Learned estimates of DFT results (not simulated directly).

Formula, Symmetry, System, Theory, Remark, Result
O9Pb3Si2Sn, Cm, "silicon antisite on the tin site (Si_Sn), under the most favorable growth conditions for the defect", ML-r²SCAN with HSE06 band edges, further charges may be stable, formation energy ΔEf with the Fermi level at the center of the bandgap 1.35 eV
SrPTe3, P21/c, "interstitial H, in the growth that favours it most", ML-r²SCAN+rVV10 with HSE06 band edges, further charges may be stable, formation energy ΔEf with the Fermi level at the center of the bandgap 1.66 eV
O6Pb4Ti, Cc, thallium substitutional on lead (Tl_Pb), "an ML model of the study of a defect (r²SCAN, against HSE06's band edges, with one trapped carrier's self-interaction removed)", further charges may be stable, E_f(defect) at EF = (EV + EC)/2 for the most favorable chemical potentials 0.08 eV
BiIn3S4, Cc, "lithium substitutional on indium (Li_In), under the most favorable growth conditions for the defect", ML-r²SCAN+rVV10 with HSE06 band edges, further charges may be stable, formation energy ΔEf with the Fermi level at the center of the bandgap 1.31 eV
In2O3, Ia-3, carbon substitutional on oxygen (C_O), "an ML model of the study of a defect (r²SCAN, against HSE06's band edges)", further charges may be stable, E_f(defect) at EF = (EV + EC)/2 for the most favorable chemical potentials 2.65 eV
InP, F-43m, "Ni on In's site, in the growth that favours it most", ML-r²SCAN+rVV10 with HSE06 band edges, further charges may be stable, formation energy ΔEf with the Fermi level at the center of the bandgap 1.92 eV
olivine-type Al2MgS4, -, "iridium substitutional on magnesium (Ir_Mg), under the most favorable growth conditions for the defect", ML-r²SCAN with HSE06 band edges, further charges may be stable, formation energy ΔEf with the Fermi level at the center of the bandgap 1.47 eV
K2InGaS4, I-4, "In on Ga's site, in the growth that favours it most", ML-r²SCAN+rVV10 with HSE06 band edges, further charges may be stable, formation energy ΔEf with the Fermi level at the center of the bandgap 0.09 eV
O7TaY3, C222_1, "erbium substitutional on yttrium (Er_Y), under the most favorable growth conditions for the defect", ML-r²SCAN with HSE06 band edges, further charges may be stable, formation energy ΔEf with the Fermi level at the center of the bandgap -0.01 eV
Al2GaN3, Cmc2_1, carbon substitutional on nitrogen (C_N), "an ML model of the study of a defect (r²SCAN+rVV10, against HSE06's band edges)", further charges may be stable, E_f(defect) at EF = (EV + EC)/2 for the most favorable chemical potentials 2.52 eV
Aurivillius-phase Bi2CaNb2O9, -, "oxygen vacancy (V_O), under the most favorable growth conditions for the defect", ML-r²SCAN with HSE06 band edges, further charges may be stable, formation energy ΔEf with the Fermi level at the center of the bandgap 0.02 eV
As2CaGaZn, R-3m, "tin substitutional on gallium (Sn_Ga), under the most favorable growth conditions for the defect", ML-r²SCAN with HSE06 band edges, further charges may be stable, formation energy ΔEf with the Fermi level at the center of the bandgap 0.82 eV